Crystal & Functional & Electron barrier [eV] \\
\hline
ZrSiO₄(100)–RuAl(110) interface & ML-r2SCAN+rVV10 with HSE06 band edges & 2.07 \\